{"compound": "Ca2Ge(OH)6", "space_group": "R-3", "method": "ML-r2SCAN+rVV10", "distance to the next valence band [eV]": 0.012}
{"compound": "N6H8B2O4", "space_group": "P-1", "method": "ML-r2SCAN+rVV10", "distance to the next valence band [eV]": 0.102}
{"compound": "LaYCu2S2Te2", "space_group": "P4mm", "method": "ML-r²SCAN", "distance to the next valence band [eV]": 0.019}
{"compound": "Li3Zn2PaS6", "space_group": "C2/m", "method": "ML-r²SCAN", "distance to the next valence band [eV]": 0.091}
{"compound": "Cd2HgF6", "space_group": "Immm", "method": "ML-r²SCAN", "distance to the next valence band [eV]": 0.027}
{"compound": "Tl2SnH6", "space_group": "P-3m1", "method": "ML-r²SCAN", "distance to the next valence band [eV]": 0.631}
{"compound": "Na2AuPO4", "space_group": "I-4", "method": "ML-r²SCAN", "distance to the next valence band [eV]": 0.926}
{"compound": "RbK3Te2", "space_group": "C2/m", "method": "ML-r2SCAN+rVV10", "distance to the next valence band [eV]": 0.004}
{"compound": "Tl2Cu2TiS4", "space_group": "P42/mcm", "method": "ML-r²SCAN", "distance to the next valence band [eV]": 0.040}
{"compound": "CaGa4Te7", "space_group": "Pmn21", "method": "ML-r2SCAN+rVV10", "distance to the next valence band [eV]": 0.001}
{"compound": "Ba2TeS", "space_group": "P63/mmc", "method": "ML-r2SCAN+rVV10", "distance to the next valence band [eV]": 0.004}
{"compound": "CsLi6TaO6", "space_group": "R-3m", "method": "ML-r²SCAN", "distance to the next valence band [eV]": 0.121}